Machine-learning estimates, not calculations

## cubic In2O3, Be_In–Zn_In complex
ML-estimated HSE06 hybrid DFT results
remark: shallow levels aren't counted
trap level E_t − E_v (2+/1+): 0.3 eV

## wurtzite AlN (space group P6_3mc, #186), As_N–Be_Al complex
ML-predicted HSE06 hybrid DFT results
remark: shallow levels aren't counted
trap level E_t − E_v (1+/0): 1.56 eV

## cubic InP (space group F-43m, #216), Be_In–Mn_In complex
ML-estimated HSE06 hybrid DFT results
remark: shallow levels aren't counted
trap level E_t − E_v (1−/2−): 0.79 eV

## β-SiC, Ga_C–F_i complex
ML-estimated HSE06 hybrid DFT results
remark: shallow levels aren't counted
trap level E_t − E_v (0/1−): 1.34 eV